Estimated by a model fitted to DFT

Crystal, Space group, Case, Functional, Remark, Result
bixbyite indium sesquioxide, No. 206, P_O-H_i pair, ML-predicted HSE, shallow levels aren't counted, E(+6/+4) - E_VBM 0.98 eV
argutite (germanium oxide), -, F_O-C_i pair, surrogate HSE, shallow levels aren't counted, E(+3/+2) - E_VBM 1.72 eV